Crystal	Symmetry	System	Functional	Remark	Result
glassy S67Mg19As14	-	-	ML-r2SCAN with HSE06's shift	a learned potential made the glass; this method failed a lab check	predicted Tauc optical gap 2.60 eV
monoclinic ordered Mg0.5Hg0.5Sb	P2_1/c, no. 14	mercury vacancy (VHg), at the allowed chemical potentials that minimize its formation energy	ML-r2SCAN with HSE06 band edges	further charges may be stable	defect formation energy at mid-gap 0.66 eV
RbGdCu2P2	P-3m1	(0001) surface	ML-RPBE	-	DFT-RPBE adsorption energy E_ads of S -0.90 eV
amorphous K48Fe29Ti23 oxide	-	-	ML-r2SCAN	a learned potential made the glass	static dielectric constant ε_0 10.5
SrZrTeO6	P312	neutral O vacancy, O-rich	ML-r2SCAN	-	formation energy 3.00 eV
Ba2Mg2As2O	P63/mmc	As and Mg on each other's sites, charge: 0	ML-r2SCAN	-	energy required to interchange two atoms on nearby lattice sites 4.85 eV
(001)-oriented orthorhombic barium cuprate surface	Pnma, no. 62	-	ML-r2SCAN+rVV10	-	ionization energy 3.70 eV
monoclinic CrPdPt3	C2/m, no. 12	-	ML-r2SCAN	-	predicted band gap 0.00 eV
orthorhombic BaCl2(100)/SiO2(001) (P4_12_12)	-	-	ML-r2SCAN+rVV10 with HSE06 band edges	-	valence band step from SiO2 to BaCl2 1.47 eV
tetragonal C5HfNbTe2Th4	P4/mmm, no. 123	-	ML-r2SCAN	-	plasma frequency ω_p 2.77 eV
glassy La2O3-Ta2O5-SiO2 (molar ratio 65.5:11.5:23)	-	-	ML-r2SCAN+rVV10	a learned potential made the glass	formation energy per atom (E_form) -3.59 eV atom⁻¹
glassy TiO2-La2O3-WO3 (molar ratio 58:18.3:23.7)	-	-	ML-r2SCAN with HSE06's shift	a learned potential made the glass; this method failed a lab check	predicted Tauc optical gap 4.20 eV
CoSi3P3	P21	-	ML-HSE06 with spin-orbit coupling where it matters, averaged at 300 K, over all directions	-	HSE06 mean hole effective mass m_h* 1.04 m_e
crystalline Pd3Zr/amorphous Al2O3 gate stack	-	-	ML-r2SCAN	a learned potential made the glass; this method failed a lab check	effective work function (EWF) 4.34 eV
hexagonal Ti(10-10) on a tetragonal Sr2ZnN2(001) substrate	-	-	ML-r2SCAN+rVV10	this method failed a lab check	work of separation W_sep 2.56 J m⁻²
crystalline ZnNb/amorphous Al2O3 gate stack	-	-	ML-r2SCAN	a learned potential made the glass	unrelaxed work of adhesion 2.26 J m⁻²
glassy Se53Ge38As9	-	-	ML-r2SCAN+rVV10	a learned potential made the glass	elastic modulus (E) 24.0 GPa
glassy Al2O3-GeO2-Ta2O5 (molar ratio 32.2:63:4.8)	-	-	ML-r2SCAN	a learned potential made the glass	static dielectric constant ε_0 8.6
monoclinic CuGaSc4	Cm, no. 8	-	ML-PBEsol	-	formation energy -0.29 eV atom⁻¹
amorphous Si69Y22Ti9 oxynitride with 28% N	-	-	ML-r2SCAN	a learned potential made the glass	formation energy per atom (ΔE_f) -2.55 eV atom⁻¹
triclinic AsCsSiTe	P-1, no. 2	-	ML-r2SCAN	-	formation energy -0.58 eV atom⁻¹
glassy PbO-Ga2O3-Lu2O3 (molar ratio 79.5:12.7:7.8)	-	-	ML-r2SCAN with HSE06's shift	a learned potential made the glass; this method failed a lab check	predicted Tauc optical gap 2.75 eV
orthorhombic Co4Cr10La5Ni2Te3	Pnma, no. 62	neutral tellurium vacancy (VTe), μ_Te at the Te-rich limit	ML-r2SCAN	-	formation energy 3.57 eV
crystalline W3MoC4/amorphous HfO2 gate stack, with 7 interfacial O atoms per nm²	-	-	ML-r2SCAN	a learned potential made the glass	unrelaxed work of adhesion 2.62 J m⁻²